compound	space group	functional	remark	result
GeLa₂Pd₄Pt₂	I4/mmm	ML-r2SCAN meta-GGA	-	average linear thermal expansion coefficient at 300 K 12.8 ×10⁻⁶ K⁻¹
amorphous SiO₂–HfO₂ dielectric stack incorporating a layer of B–Sr–O with cation fractions of 50% B and 50% Sr	-	ML-r2SCAN meta-GGA	a learned potential made the glass; this method failed a lab check; the HfO2 is largely crystalline	Vth change -0.783 V
SiB:H glass (20 at.% Si, 52 at.% B and 28 at.% H, density 2.270 g/cm³)	-	ML-r²SCAN+rVV10	a learned potential made the glass	formation energy 0.19 eV per atom
GeTeSe glass (atomic ratio Ge:Te:Se = 28:61:11)	-	ML-r²SCAN+rVV10	a learned potential made the glass	formation energy 0.03 eV per atom